Machine-learning estimates.

We ran ML-r2SCAN meta-GGA on ScZn₁₆Al₁₂ (I4̄3m) and found that its unscreened Drude plasma energy is 4.57 eV.
We ran ML-r2SCAN+rVV10 on BaAgSb₂ (Cmmm) and found that its unscreened Drude plasma energy is 4.38 eV.
When Mg₂MnCo₂ (Immm) is calculated with ML-r2SCAN meta-GGA, the unscreened Drude plasma energy is 4.55 eV.
When CdAuBi2 (P4/nmm) is calculated with ML-r2SCAN+rVV10, the unscreened Drude plasma energy is 6.06 eV.
When Sr₂ScAu₂ (C2/m) is calculated with ML-r2SCAN meta-GGA, the unscreened Drude plasma energy is 2.27 eV.
When ScRuZn (P6̄2m) is calculated with ML-r2SCAN meta-GGA, the unscreened Drude plasma energy is 3.26 eV.
When YLaPtSi₃ (Fmmm) is calculated with ML-r2SCAN meta-GGA, the unscreened Drude plasma energy is 3.16 eV.
We ran ML-r2SCAN meta-GGA on Y₅MgAg₄ (P4/mmm) and found that its unscreened Drude plasma energy is 4.03 eV.
When HfCu₆P₂ (P4/mmm) is calculated with ML-r2SCAN meta-GGA, the unscreened Drude plasma energy is 4.78 eV.
We ran ML-r2SCAN+U on Sr₂FMn₂O₇ (I4/mmm) and found that its unscreened Drude plasma energy is 1.85 eV.
We ran ML-r2SCAN meta-GGA on Ti7Co2Sn2 (Imm2) and found that its unscreened Drude plasma energy is 2.16 eV.
When BaCo₃Si (P6̄2m) is calculated with ML-r2SCAN meta-GGA, the unscreened Drude plasma energy is 3.04 eV.